## a-Si₂₄.₃Al₁₀.₈Ti₂.₂O₄₉.₅N₁₃.₂
an ML model of a learned potential results
mass density (ρ): 2.6 g/cm³

## amorphous Si58Al29Ti13 oxide
an ML model of a learned potential results
mass density (ρ): 2.4 g/cm³

## amorphous SiO2-SrO-TiO2 (molar ratio 47:43:10)
an ML model of a learned potential results
mass density (ρ): 3.5 g/cm³

## amorphous La2O3-Ga2O3-Ta2O5 (molar ratio 49:34:17)
an ML model of a learned potential results
mass density (ρ): 6.0 g/cm³

## amorphous Si0.75Y0.25ON0.59
an ML model of a learned potential results
mass density (ρ): 3.4 g/cm³

## amorphous Ge51S33Ga9Se7
an ML model of a learned potential results
mass density (ρ): 4.1 g/cm³

## amorphous As51Se32Si10Te7
an ML model of a learned potential results
mass density (ρ): 4.1 g/cm³

## amorphous Ga97Ni3 oxynitride with 21% N
an ML model of a learned potential results
mass density (ρ): 4.4 g/cm³

## amorphous Ge79Al21 oxide
an ML model of a learned potential results
mass density (ρ): 3.1 g/cm³

## amorphous Si81Al19 oxide
an ML model of a learned potential results
mass density (ρ): 2.2 g/cm³

## amorphous S78Te22
an ML model of a learned potential results
mass density (ρ): 3.1 g/cm³

## amorphous S84Si8Ge8
an ML model of a learned potential results
mass density (ρ): 2.0 g/cm³